Surrogate-model predictions

crystal & space group & system & method & remark & result \\
\hline
3C-SiC & - & Cr_i-Na_i complex & estimated HSE06 & shallow levels aren't counted & transition level for +2/+1 relative to the VBM 1.51 eV \\
bulk hexagonal BN & - & Sb on B's site next to W on B's site & estimated HSE06 & - & binding energy (attraction positive) for Sb_B(-1) + W_B(-1) → Sb_B–W_B(-2) 1.14 eV \\
MgO & Fm-3m & substitutional Se on the O site and an extra Cr atom between lattice sites on neighbouring sites & ML-predicted HSE06 & shallow levels aren't counted & transition level for +3/+2 relative to the VBM 1.82 eV \\
hexagonal La2O3 & - & complex of lithium substituting for lanthanum and a Co_i interstitial & ML-predicted HSE06 & shallow levels aren't counted & energy of the 0/-1 transition above the valence band top 2.9 eV \\
α-quartz SiO2 & - & interstitial Fe atom adjacent to an interstitial O atom & ML-predicted HSE06 & shallow levels aren't counted & energy of the +2/+1 transition above the valence band top 0.57 eV \\
wurtzite BeO & - & one Ni atom in place of a host Be atom immediately neighbouring a vacant O site & ML-estimated HSE06 & shallow levels aren't counted & -2/-3 thermodynamic level (from VBM) 8.95 eV \\
zinc-blende BAs & - & Sc_B-F_i complex & ML-HSE06 & - & defect-pair binding energy for Sc_B(0) + F_i(-1) → Sc_B–F_i(-1) 0.65 eV \\
InGaZnO4 & P2/m & Ta on Ga's site next to a vacancy of Ga, an ordered alloy & ML-predicted HSE06 & shallow levels aren't counted & ε(+2/0) above the valence band maximum 0.94 eV \\